According to ML-r²SCAN, BaLa2Cu7Au7 [Immm] has a reflectance (633 nm) of 59 %.